A hydrogen interstitial defect (H_i) in silver platinum oxide AgPtO2 (space group P2/m, no. 10) was studied in ML-hybrid DFT (HSE06) (remark: further charges may be stable), where its charge-state transition level (0/-) referenced to the VBM equals 1.66 eV.

Within ML-r2SCAN+rVV10, C11H14BCrP4 (space group Cc, no. 9) is found to have a m_h* of 15.7 m₀.

Ga2Nb11Hf2Ge4C4 (space group Pnma, no. 62) was studied in ML-DFT (r2SCAN), where its shear modulus equals 106 GPa.

Within ML-DFT (r2SCAN), Rb2PaF7 (space group C2/c) is found to have a shear modulus of 15.3 GPa.